Surrogate-model predictions

formula & theory & remark & work of separation [J/m2] \\
\hline
film of TaGe$_2$(10-10) (P6$_2$22) on AlAs(110) (F-43m) & ML-r2SCAN+rVV10 & this method failed a lab check: work of separation & 1.48 \\
film of Cd(0001) on Mo$_2$C(101) (ζ-Fe2N structure) & ML-r2SCAN+rVV10 & this method has passed no lab check, and failed one on pairs that react & 2.2 \\
film of Zr$_5$Si$_3$(10-10) (P6$_3$/mcm) on Ti$_5$Al$_2$C$_3$(0001) (R-3m) & ML-r2SCAN+rVV10 & - & 4.05 \\
film of Ag$_3$Sn(001) (Pmmn) on Mo$_2$C(101) (Pbcn) & ML-r2SCAN+rVV10 & - & 2.62 \\
film of Ti$_3$O(0001) (P-31c) on SrCaGe(100) (Pnma) & ML-r2SCAN+rVV10 & this method failed a lab check: work of separation & 1.42 \\
film of SrNbO$_3$(101) (Pnma) on YPd$_3$(100) (Pm-3m) & ML-r2SCAN+rVV10 & - & 2.66 \\
film of Y$_3$Ge$_5$(010) (Fdd2) on Bi$_4$Se$_3$(0001) (R-3m) & ML-r2SCAN+rVV10 & - & 0.69 \\
film of Au(100) (Fm-3m) on BaHfN$_2$(001) (P4/nmm) & ML-r2SCAN+rVV10 & this method failed a lab check: work of separation & 1.13 \\
film of LaSb(100) (Fm-3m) on ZrO$_2$(11-1) (P2$_1$/c) & ML-r2SCAN+rVV10 & this method failed a lab check: work of separation & 0.81 \\
film of RhTe(10-10) (P6$_3$/mmc) on Nb$_3$Si$_2$(110) (P4/mbm) & ML-r2SCAN+rVV10 & - & 2.9 \\
film of Mo$_5$Ge$_3$(110) (I4/mcm) on YCo$_5$(0001) (P6/mmm) & ML-r2SCAN+rVV10 & - & 4.04 \\
film of CuAl(10-1) (C2/m) on Ru(0001) (P6$_3$/mmc) & ML-r2SCAN+rVV10 & - & 4.01 \\
film of ScPt$_3$(100) (Pm-3m) on NbGa$_3$(112) (I4/mmm) & ML-r2SCAN+rVV10 & - & 3.86 \\
film of KYS$_2$(10-14) (R-3m) on BaAgP(0001) (P6$_3$/mmc) & ML-r2SCAN+rVV10 & - & 0.58 \\
film of Sb$_2$Se$_3$(100) (Pnma) on PtP$_2$(100) (Pa-3) & ML-r2SCAN+rVV10 & - & 0.7 \\
film of Ta$_2$N(11-2-1) (P-31m) on Te(10-10) (P3$_1$21) & ML-r2SCAN+rVV10 & this method failed a lab check: work of separation & 2.59 \\
film of TiO(20-1) (C2/m) on LiH(100) (Fm-3m) & ML-r2SCAN+rVV10 & this method failed a lab check: work of separation & 1.53 \\
film of ZnAl$_2$Te$_4$(100) (I-4) on WSe$_2$(0001) (P6$_3$/mmc) & ML-r2SCAN+rVV10 & - & 0.19 \\
film of Ag$_2$F(10-10) (P-3m1) on BaZnF$_4$(010) (Cmc2$_1$) & ML-r2SCAN+rVV10 & this method failed a lab check: work of separation & 0.57 \\
film of ZnPtF$_6$(01-12) (R-3) on MnS(100) (Fm-3m) & ML-r2SCAN+rVV10 & - & 0.78 \\
film of LaRu$_2$(100) (Fd-3m) on Pd$_7$Se$_2$(001) (P2$_1$/c) & ML-r2SCAN+rVV10 & - & 3.93 \\
film of ScGe$_2$(021) (Cmcm) on RbHoSe$_2$(10-14) (R-3m) & ML-r2SCAN+rVV10 & this method failed a lab check: work of separation & 0.6 \\
film of NbPd$_3$(001) (I4/mmm) on BaB$_2$Se$_6$(001) (Cmce) & ML-r2SCAN+rVV10 & this method failed a lab check: work of separation & 2.31 \\
Fm-3m ThP(100) on Fm-3m K2Te(111) & ML-r2SCAN+rVV10 & this method failed a lab check: work of separation & 0.29 \\